Surrogate-model predictions for possibly hypothetical materials (not first-principles results).

ML-r2SCAN+rVV10 predicts that Ti(0001) on TiO2(001) (brookite structure) (remark: this method failed a lab check) has an ideal work of separation of 3.42 J/m².